A fitted model's guesses for materials that may not exist (not simulated directly):

ML-r2SCAN+rVV10 run on Ta3IrSe8 homobilayer (remark: this method failed a lab check) finished: energy per unit area required to separate the layers = 0.342 J/m²
ML-r2SCAN+rVV10 run on V2S homobilayer (remark: this method failed a lab check) finished: energy per unit area required to separate the layers = 0.518 J/m²
ML-r2SCAN+rVV10 run on NiI2 homobilayer (remark: this method failed a lab check) finished: energy per unit area required to separate the layers = 0.228 J/m²
ML-r2SCAN+rVV10 run on SrCl2O4 homobilayer (remark: this method failed a lab check) finished: energy per unit area required to separate the layers = 0.317 J/m²
ML-r2SCAN+rVV10 run on LuOBr homobilayer (remark: this method failed a lab check) finished: energy per unit area required to separate the layers = 0.272 J/m²
ML-r2SCAN+rVV10 run on bilayer Mn3Te4 (remark: this method failed a lab check) finished: energy per unit area required to separate the layers = 0.505 J/m²
ML-r2SCAN+rVV10 run on Zr2AsSe2 homobilayer (remark: this method failed a lab check) finished: energy per unit area required to separate the layers = 0.343 J/m²
ML-r2SCAN+rVV10 run on bilayer InGeTe3 (remark: this method failed a lab check) finished: energy per unit area required to separate the layers = 0.264 J/m²
ML-r2SCAN+rVV10 run on bilayer tantalum (remark: this method failed a lab check) finished: energy per unit area required to separate the layers = 0.399 J/m²
ML-r2SCAN+rVV10 run on Li2ZrO3 homobilayer (remark: this method failed a lab check) finished: energy per unit area required to separate the layers = 0.367 J/m²
ML-r2SCAN+rVV10 run on VTe2I2 homobilayer (remark: this method failed a lab check) finished: energy per unit area required to separate the layers = 0.236 J/m²
ML-r2SCAN+rVV10 run on MnBi2Se4 homobilayer (remark: this method failed a lab check) finished: energy per unit area required to separate the layers = 0.296 J/m²